1. Ba(110)/GaPO<sub>4</sub>(01−12) (berlinite type) interface: ML-r2SCAN+rVV10 (remark: this method failed a lab check) work of interfacial separation per unit area 2.21 J m-2
2. IrO<sub>2</sub>/c-BN(001) interface: ML-r2SCAN with HSE06 band edges (remark: this method failed a lab check) n-type Schottky barrier 4.35 eV